Surrogate-model predictions

Crystal & Method & Remark & Work of separation (WoS) [J/m²] \\
\hline
Fm-3m NiO(100) on P-421m BaTe3(001) & ML-r2SCAN+rVV10 & - & 0.54 \\
ScB$_{2}$ (0001) [P6/mmm]/CrB (021) [Cmcm] interface & ML-r2SCAN+rVV10 & - & 6.69 \\
LaSe (100) [Fm-3m]/GdInO$_{3}$ (10-10) [P6$_{3}$cm] interface & ML-r2SCAN+rVV10 & this method failed a lab check: work of separation & 1.97 \\
C2221 Y3TaO7(010) on I-4 Cu2ZnSnS4(001) & ML-r2SCAN+rVV10 & - & 1.4 \\
NiSb (10-10) [P6$_{3}$/mmc]/CsAgO (101) [I4/m] interface & ML-r2SCAN+rVV10 & this method failed a lab check: work of separation & 0.42 \\
Pnma CaH2(100) on P42/mnm CoF2(100) & ML-r2SCAN+rVV10 & - & 1.63 \\
P63/mmc MnAs(10-10) on Fm-3m Li3Sb(100) & ML-r2SCAN+rVV10 & this method failed a lab check: work of separation & 1.02 \\
P42/mnm IrO2(101) on I4/mmm Bi2O2Se(112) & ML-r2SCAN+rVV10 & this method failed a lab check: work of separation & 0.84 \\